These calculated values have been blurred a little, so none is exact.

For vacancy-assisted diffusion of substitutional vanadium on iridium sites in Ir (No. 225, fcc), we find the approximate r2SCAN meta-GGA solute-vacancy binding energy (positive = attractive) to be -0.21 eV.
Evaluating the binding energy of the complex for neutral pair from neutral constituents (> 0 is attractive) for a complex of a substitutional platinum impurity and a substitutional tin impurity in diamond cubic Si (No. 227) with approximate HSE06 hybrid DFT gives 0.23 eV.
We consider As for Si in the film (site 23, with 7 Ti and 2 Si as neighbours) at a contact of amorphous Ti0.50Si0.50 on Si, wide sample 7, for which the approximate r²SCAN (VASP, unrelaxed) segregation energy with respect to a bulk site is about -0.2 eV.
In the approximate HSE06 hybrid DFT description of a complex of boron incorporated on the silicon sublattice and tin incorporated on the silicon sublattice in α-quartz SiO2 (remark: the host may rearrange around B_Si–Sn_Si(-3); B_Si–Sn_Si(-3) may not be converged), the E_c − ε(3−/1−) is about 0.63 eV.
Result for Sn migration by the interstitial mechanism in ZrO2 (P21/c, monoclinic, charge +4), approximate HSE06 hybrid DFT level, migration energy barrier along the [1 0 1] direction: about 2.10 eV.
Estimated hole Schottky barrier for a MoSi2 contact on Si(110), with Mg segregated at the interface (remark: this method failed its lab check) (approximate r²SCAN with HSE06 band edges): 0.7 eV.
In approximate HSE06 hybrid DFT, the binding energy of the complex for neutral pair from neutral constituents (> 0 is attractive) associated with Mg on Si's site next to interstitial Li in alpha-quartz SiO2 (P3221) (remark: the host may rearrange around Mg_Si(0)) is 7.32 eV.
For C on Si's site next to Ge on Si's site in β-Si3N4 (P63/m) (remark: the host may rearrange around C_Si–Ge_Si(-4); some electrons of C_Si–Ge_Si(-4) may be the host's own; C_Si–Ge_Si(-4) may not be converged), the approximate HSE06 hybrid DFT ε(4−/2−) − E_v is about 4.75 eV.
The binding energy of the complex for Fermi level in the middle of the gap (> 0 is attractive) obtained with approximate HSE06 hybrid DFT for N on O's site next to Nb on Hf's site in monoclinic HfO2 (P21/c) is 0.4 eV.
The table lists the approximate r2SCAN meta-GGA highest TS energy among impurity hops for vacancy-assisted diffusion of substitutional copper on tantalum sites in TaC (No. 225, rock-salt) as 0.78 eV.
Method: approximate r²SCAN+rVV10 with HSE06 band edges; property: barrier height for electrons going from Cu2GeSe3 to MoO3; structure: Cu2GeSe3(010) with a MoO3(100) overlayer; value: about 0.11 eV.
Using approximate HSE06 hybrid DFT, we find that the 3D migration barrier for vacancy-assisted diffusion of substitutional magnesium on scandium sites in Sc2O3 (No. 206, bixbyite, q = -4) (remark: The guest and the vacancy have formal charges of one sign, so they may repel, and be kept together only by the definition) is about 2.04 eV.
The energy of segregation to the interface from within In0.5Ga0.5P for the C-on-As or C-on-P substitutional defect at the interface of In0.5Ga0.5P on (001) GaAs (1.56×10¹⁴ atoms/cm²), according to approximate r2SCAN meta-GGA, is about -0.2 eV.
For a complex of zinc incorporated on the gallium sublattice and a vacant phosphorus site in cubic GaP, we find the approximate HSE06 hybrid DFT ε(1−/0) − E_v to be 2.14 eV.
